Values estimated by a neural network (not simulated directly).

Task: estimate the ML-r2SCAN and PBEsol+U result for CdGe₃Mn₃Ni₆S₁₄Zn in P1, #1.
Answer: highest longitudinal piezoelectric charge constant d 4 pC/N

Task: estimate the ML-r2SCAN meta-GGA result for lisiguangite (BiCuPtS₃).
Answer: highest longitudinal piezoelectric charge constant d 2 pC/N

Task: estimate the ML-r2SCAN meta-GGA result for Al₆Ca₄O₁₂Se in I4̄3m, #217.
Answer: highest longitudinal piezoelectric charge constant d 8 pC/N

Task: estimate the ML-r2SCAN+U and HSE06 result for AlCoF₆K in P312, #149.
Answer: highest longitudinal piezoelectric charge constant d 0 pC/N